{"formula": "CuYAs2", "sg": "No. 139", "xc": "ML-DFT-r2SCAN", "highest plasma frequency [eV]": 6.32}
{"formula": "AlFe5Zr3", "sg": "No. 193", "xc": "ML-DFT-r2SCAN", "highest plasma frequency [eV]": 2.52}
{"formula": "Ir3Rh2Cr3", "sg": "No. 47", "xc": "ML-DFT-r2SCAN", "highest plasma frequency [eV]": 5.63}
{"formula": "FeTiW2", "sg": "No. 123", "xc": "ML-DFT-r2SCAN", "highest plasma frequency [eV]": 5.64}
{"formula": "Rh2Au3Sn4Sb", "sg": "P-4m2", "xc": "ML-DFT-r2SCAN", "highest plasma frequency [eV]": 5.07}
{"formula": "Mn3ZrY", "sg": "No. 63", "xc": "ML-DFT-r2SCAN", "highest plasma frequency [eV]": 2.36}
{"formula": "Eu6Mn3Al14", "sg": "I4mm", "xc": "ML-DFT-r2SCAN", "highest plasma frequency [eV]": 2.05}
{"formula": "LaRhPdIn2", "sg": "P4/nmm", "xc": "ML-DFT-r2SCAN", "highest plasma frequency [eV]": 4.25}
{"formula": "Pt2CoSi", "sg": "I4/mmm", "xc": "ML-DFT-r2SCAN", "highest plasma frequency [eV]": 4.64}
{"formula": "Hf3Cu2Os", "sg": "Cmmm", "xc": "ML-DFT-r2SCAN", "highest plasma frequency [eV]": 3.96}
{"formula": "Bi4Mg5Y5S9", "sg": "No. 12", "xc": "ML-r2SCAN+rVV10", "highest plasma frequency [eV]": 3.95}
{"formula": "IrSiAs", "sg": "No. 31", "xc": "ML-DFT-r2SCAN", "highest plasma frequency [eV]": 2.24}
{"formula": "Rh3Pt15Pd2Ni4", "sg": "No. 35", "xc": "ML-DFT-r2SCAN", "highest plasma frequency [eV]": 4.87}
{"formula": "Cu2Ag3Pt2", "sg": "Cmmm", "xc": "ML-DFT-r2SCAN", "highest plasma frequency [eV]": 6.77}
{"formula": "PdNi3P4", "sg": "No. 11", "xc": "ML-DFT-r2SCAN", "highest plasma frequency [eV]": 4.59}
{"formula": "Fe3W3B4", "sg": "No. 38", "xc": "ML-DFT-r2SCAN", "highest plasma frequency [eV]": 3.24}